ZrN(100) contact to 1L-GeSe by ML-r²SCAN+rVV10 → unrelaxed work of separation W_sep 1.27 J/m²
monolayer PtSe2 on As(0001) by ML-r²SCAN+rVV10 → unrelaxed work of separation W_sep 0.29 J/m²
As(0001) contact to 1L-PtTe₂ by ML-r²SCAN+rVV10 → unrelaxed work of separation W_sep 0.30 J/m²
Ti₂CCl₂ contact to 1L-ZrS₃ by ML-r²SCAN+rVV10 → unrelaxed work of separation W_sep 0.28 J/m²
Ag(111) contact to 1L-α-In₂Se₃ (tetrahedral In down) by ML-r²SCAN+rVV10 → unrelaxed work of separation W_sep 0.55 J/m²
TiN(110) contact to 1L-HfSe₂ by ML-r²SCAN+rVV10 → unrelaxed work of separation W_sep 1.35 J/m²
Cr(110) contact to 1L-Sb₂Te₃ by ML-r²SCAN+rVV10 → unrelaxed work of separation W_sep 3.34 J/m²
NbS₂ contact to 1L-SnSe by ML-r²SCAN+rVV10 → unrelaxed work of separation W_sep 0.49 J/m²
monolayer ZrS2 on Sn(101) by ML-r²SCAN+rVV10 → unrelaxed work of separation W_sep 0.47 J/m²
As(0001) contact to 1L-ZrS₃ by ML-r²SCAN+rVV10 → unrelaxed work of separation W_sep 0.30 J/m²
Ca₂N contact to 1L-MoSe₂ by ML-r²SCAN+rVV10 → unrelaxed work of separation W_sep 1.55 J/m²
AuAl₂(111) contact to 1L-PtTe₂ by ML-r²SCAN+rVV10 → unrelaxed work of separation W_sep 0.92 J/m²